Predictions of a model fitted to DFT for real and hypothetical materials:

[ML-r2SCAN+rVV10] amorphous AlTaYOx (Al:Ta:Y = 65:25:10) (remark: a learned potential made the glass): formation energy E_f = -3.23 eV/atom